Estimates for ideal, clean interfaces

Sr2GeSe4(010)/MgWO4(110) by surrogate r²SCAN+rVV10 → work of separation 0.7 J/m²
Pm-3n Nb3Ge(100) on R-3m NaN3(01-12) by surrogate r²SCAN+rVV10 (remark: this method failed a lab check: work of separation) → work of separation 1 J/m²
Cu3Al(001)/RbAlF4(100) by surrogate r²SCAN+rVV10 (remark: this method failed a lab check: work of separation) → work of separation 0.4 J/m²
Pd4Se(110)/CuAu(101) by surrogate r²SCAN+rVV10 → work of separation 2.9 J/m²
Cmcm ZrGe2(010) on Fm-3m Li2Te(111) by surrogate r²SCAN+rVV10 (remark: this method failed a lab check: work of separation) → work of separation 0.8 J/m²
Im-3m K(100) on Pm-3m Ti3AlN(110) by surrogate r²SCAN+rVV10 → work of separation 0.8 J/m²
Th(110)/Gd2Sn2O7(110) by surrogate r²SCAN+rVV10 (remark: this method failed a lab check: work of separation) → work of separation 4 J/m²
C2/m NbAs2(20-1) on Cmcm YGe(001) by surrogate r²SCAN+rVV10 → work of separation 2.1 J/m²
Mo2N(100)/Ti3O(0001) by surrogate r²SCAN+rVV10 → work of separation 4.8 J/m²
Ta2Ni(110)/LiOH(001) by surrogate r²SCAN+rVV10 (remark: this method failed a lab check: work of separation) → work of separation 1.2 J/m²
Ca(111) bonded to MoB2(10−14) by surrogate r²SCAN+rVV10 (remark: this method has passed no lab check, and failed one on pairs that react) → work of separation 2.5 J/m²
I-42d ZnSnP2(101) on Pna21 MgGeN2(010) by surrogate r²SCAN+rVV10 → work of separation 1.1 J/m²